Machine-learning estimates for known or invented materials.

* monolayer PtSe2 on Cr(110): ML-r²SCAN+rVV10 unrelaxed work of separation 2.25 J/m²
* monolayer Bi2Te3 on W(110): ML-r²SCAN+rVV10 unrelaxed work of separation 3.25 J/m²
* single-layer α-In2Se3 (tetrahedral In down) in contact with W (100): ML-r²SCAN+rVV10 unrelaxed work of separation 5.56 J/m²
* single-layer MoTe2 in contact with Tl (0001): ML-r²SCAN+rVV10 unrelaxed work of separation 0.48 J/m²
* single-layer GaSe in contact with MoSi2 (110): ML-r²SCAN+rVV10 unrelaxed work of separation 0.56 J/m²
* single-layer MoSe2 in contact with Y (10-10): ML-r²SCAN+rVV10 unrelaxed work of separation 2.23 J/m²
* single-layer WSSe (Se side down) in contact with HfN (100): ML-r²SCAN+rVV10 unrelaxed work of separation 0.98 J/m²
* single-layer MoSSe (S side down) in contact with Pb (111): ML-r²SCAN+rVV10 unrelaxed work of separation 0.46 J/m²
* single-layer HfS2 in contact with Sn (101): ML-r²SCAN+rVV10 unrelaxed work of separation 0.39 J/m²
* single-layer arsenene in contact with Pb (110): ML-r²SCAN+rVV10 unrelaxed work of separation 0.42 J/m²
* single-layer SnO in contact with PtTe: ML-r²SCAN+rVV10 unrelaxed work of separation 0.28 J/m²
* single-layer arsenene in contact with Pb (111): ML-r²SCAN+rVV10 unrelaxed work of separation 0.41 J/m²